{"formula": "SrSeO₄", "sg": "Pmn2₁", "xc": "ML-r2SCAN", "phonon free energy at 50 K [meV atom⁻¹]": 68.5}
{"formula": "PdRuRhPt", "sg": "R3m", "xc": "ML-r2SCAN", "maximum sphere-projected spin moment [Bohr magnetons]": 0.50}